# Properties predicted by machine learning for real and hypothetical materials

monoclinic Zn5Fe15O22 (Cm) was studied in ML-r²SCAN+U, where its vibrational Helmholtz free energy at 298 K equals 31 meV per atom.
Within ML-DFT-r2SCAN, triclinic Rb4GeO4 (P-1) is found to have a vibrational Helmholtz free energy at 298 K of -15 meV per atom.
Within ML-r²SCAN+U, orthorhombic ScVH2O (Pnma) is found to have a vibrational Helmholtz free energy at 298 K of 104 meV per atom.
monoclinic Cu3SOSe3 (Cm) was studied in ML-DFT-r2SCAN, where its vibrational Helmholtz free energy at 298 K equals -19 meV per atom.